- ML WSe2 with an a-PrYO3 overlayer: ML-r2SCAN with hybrid band edges (remark: a learned potential made the glass; this method failed a lab check; 4f levels left out) conduction band offset (CBO, PrYO3 relative to WSe2) 2.9 eV
- GaN with an a-La0.6Al0.4O1.29N0.14 overlayer: ML-r2SCAN with hybrid band edges (remark: a learned potential made the glass; this method failed a lab check) conduction band offset (CBO, La0.6Al0.4O1.29N0.14 relative to GaN) 1.8 eV